Approximate values from a learned model for known or invented materials (not first-principles results)

Calculations on Sc5GaTe4 (I4/m) with ML-DFT-r2SCAN yield a modulus of rigidity (G) of 38.4 GPa.

With ML-DFT-r2SCAN, we obtain for a dilute V dopant in zinc (No. 225) a ΔH_sol (elemental solute reference) of 0.21 eV.

Calculations on the CdS(000-1)/La interface with ML-DFT-r2SCAN yield an interfacial energy of -4.97 J/m^2.

With ML-r2SCAN with hybrid band edges, we obtain for a-PrO1.09N0.27/GaAs (remark: a learned potential made the glass; this method failed a lab check; 4f levels left out) a ΔE_c (insulator minus the semiconductor) of 1.10 eV.

Calculations on amorphous Si63B37 at 2.301 g/cm³ with ML-r2SCAN+rVV10 (remark: a learned potential made the glass) yield a Young's modulus of 138 GPa.

With ML-r2SCAN with HSE06's shift, we obtain for amorphous W0.72Zr0.28O2.72 (remark: a learned potential made the glass; this method failed a lab check) an estimated Tauc bandgap E_g of 4.14 eV.

With ML-r2SCAN+rVV10, we obtain for Fe(110) on top of BaWO4(101) (scheelite structure) (remark: this method failed a lab check) an interfacial work of separation of 0.66 J/m^2.

Calculations on CaSi on AlGaSb2(110) with ML-r2SCAN with HSE06 band edges (remark: this method failed a lab check) yield an n-type SBH of 0.29 eV.

With ML-DFT-r2SCAN, we obtain for amorphous B43N39Si18 (remark: a learned potential made the glass; the modulus is about 15% above a fully relaxed glass's) a Young's modulus of 112 GPa.

Calculations on TeRu6WO6 (No. 164) with ML-DFT-HSE06 yield an estimated bandgap of 0.00 eV.

Calculations on Mg(0001)/1L HfSe2 with ML-r2SCAN+rVV10 with HSE06 band edges (remark: this method failed a lab check) yield an n-type SBH of 0.19 eV.

With an ML model of an optimally tuned hybrid with spin-orbit coupling, we obtain for Ba6TaTiFe4W3O24 (P-1) an estimated bandgap of 1.33 eV.

With ML-r2SCAN+rVV10 with HSE06 band edges, we obtain for La2O2Te(101) with a VN(100) overlayer (remark: this method failed a lab check) an n-type SBH of 2.07 eV.

With ML-r2SCAN and r2SCAN+rVV10, we obtain for U6Tl6Si3Ag3S22 (No. 10) a static dielectric constant of 17.8.

Calculations on the (001) surface of LiMn31Si8B12 (Pm) with ML-BEEF-vdW, on RPBE's structures yield a ΔE_CO* (BEEF-vdW) of -1.82 eV.

Calculations on amorphous lanthanum hafnium aluminum oxynitride (Hf/(La+Hf+Al) = 0.35, Al/(La+Hf+Al) = 0.25, N/(N+O) = 0.26) with ML-r2SCAN+rVV10 (remark: a learned potential made the glass) yield a ρ of 6.81 g/cm^3.